| Formula | Space group | Theory | Remark | Result |
|---|---|---|---|---|
| Y₂VCrO₆ | No. 14 | ML-DFT-HSE06 | - | n 2.2 |
| KLu(CO₃)₂ | No. 131 | ML-r2SCAN shifted to the HSE06 gap | - | refractive index n (λ = 589 nm) 1.6 |
| Cs₃BaU₂Te₆ | No. 12 | ML-r2SCAN+rVV10 | - | ΔE_f with SOC -1.4 eV/atom |
| C₁₄H₁₆F₃NO₂ | No. 206 | ML-r2SCAN+rVV10 shifted to the HSE06 gap | - | estimated E_onset − E_g 0.03 eV |
| La₂Pt₃Al₄Sn | No. 160 | ML-DFT-r2SCAN | - | lightness in the CIE L*a*b* color space 77 |
| Ti₂RhMn | No. 65 | ML-DFT-r2SCAN | - | 450 nm reflectance 59 % |
| SrB₁₂ | No. 225 | ML-DFT-r2SCAN | probably metallic, and in good metals electrons carry most of the heat | κ_L,min 3.1 W/(m·K) |
| RbBa₃US₆ | No. 167 | ML-r2SCAN+rVV10 | - | effective mass of conduction electrons within the a–b plane 7 m_0 |
| V₂Ga₅/InGaP₂(001) contact | - | ML-r2SCAN with HSE06 band edges | this method failed a lab check | p-type barrier height 0.9 eV |
| Ca₂ScZn₃ | No. 65 | ML-DFT-r2SCAN | - | imaginary part of the interband dielectric function at 1.25 eV 13 |
| Sr₁₈Li₆Sc₂Hg₉P₂₄ | No. 186 | ML-r2SCAN with spin–orbit coupling | - | magnitude of the valence-band spin splitting 0.0 meV |
| Er₂Sc₁₈GaSe₉O₆ | No. 12 | ML-DFT-r2SCAN | - | mean imaginary part of the interband dielectric function from 800 to 2500 nm 25 |
| Sb2OTe2 | P-1 | ML-r2SCAN+rVV10 | - | elastic constant C66 14 GPa |
| Se₅Mg₂Mn | No. 139 | ML-DFT-r2SCAN | - | imaginary part of the interband dielectric function at 0.5 eV 19 |
| cubic ZrMo₂(111) covered by orthorhombic Hf₃AlN(010) | - | ML-r2SCAN+rVV10 | - | contact potential difference Φ(Hf₃AlN) − Φ(ZrMo₂) -0.2 eV |
| La₅Mn₂Ga₅Pb₆ | No. 193 | ML-DFT-r2SCAN | - | imaginary part of the interband dielectric function at 1.5 eV 30 |